A fitted model's guesses for possibly hypothetical materials (not calculations).

1. Tc3Ti on amorphous SiO2: ML-r²SCAN (remark: a learned potential made the glass; this method failed a lab check) Φ_m,eff 4.08 eV
2. crystalline RuV on amorphous ZrO2: ML-r²SCAN (remark: a learned potential made the glass; this method failed a lab check) Φ_m,eff 4.05 eV
3. amorphous ZrO2 with a crystalline Ti3ZrC4 metal gate: ML-r²SCAN (remark: a learned potential made the glass; this method failed a lab check) Φ_m,eff 4.57 eV
4. amorphous Al2O3 with a crystalline CdN metal gate, with 4.5 O/nm² at the interface: ML-r²SCAN (remark: a learned potential made the glass; this method failed a lab check) Φ_m,eff 5.00 eV
5. crystalline Ni3Ti on amorphous ZrO2: ML-r²SCAN (remark: a learned potential made the glass; this method failed a lab check) Φ_m,eff 3.95 eV
6. amorphous Al2O3 with a crystalline CuTa metal gate: ML-r²SCAN (remark: a learned potential made the glass; this method failed a lab check) Φ_m,eff 4.03 eV
7. amorphous ZrO2 with a largely disordered TlAl metal gate: ML-r²SCAN (remark: a learned potential made the glass; this method failed a lab check) Φ_m,eff 3.62 eV
8. amorphous HfO2 with an Ir3Mo metal gate, with 4.5 O/nm² at the interface: ML-r²SCAN (remark: a learned potential made the glass; this method failed a lab check) Φ_m,eff 5.13 eV
9. amorphous Al2O3 with a largely disordered Cd metal gate: ML-r²SCAN (remark: a learned potential made the glass; this method failed a lab check) Φ_m,eff 3.95 eV
10. amorphous HfO2 with a Sr3W metal gate, with 7 O/nm² at the interface: ML-r²SCAN (remark: a learned potential made the glass; this method failed a lab check) Φ_m,eff 3.30 eV
11. amorphous HfO2 with a crystalline AgIr metal gate: ML-r²SCAN (remark: a learned potential made the glass; this method failed a lab check) Φ_m,eff 4.64 eV
12. amorphous Al2O3 with a crystalline WZrC2 metal gate: ML-r²SCAN (remark: a learned potential made the glass; this method failed a lab check) Φ_m,eff 3.86 eV
13. amorphous ZrO2 with a Ta3Ir metal gate: ML-r²SCAN (remark: a learned potential made the glass; this method failed a lab check) Φ_m,eff 3.95 eV
14. amorphous HfO2 with a crystalline MoOs metal gate, with 4.5 O/nm² at the interface: ML-r²SCAN (remark: a learned potential made the glass; this method failed a lab check) Φ_m,eff 4.65 eV
15. amorphous HfO2 with a crystalline Ta3WC4 metal gate, with 2 O/nm² at the interface: ML-r²SCAN (remark: a learned potential made the glass; this method failed a lab check) Φ_m,eff 4.69 eV
16. amorphous HfO2 with a crystalline Ni3Ir metal gate: ML-r²SCAN (remark: a learned potential made the glass; this method failed a lab check) Φ_m,eff 4.76 eV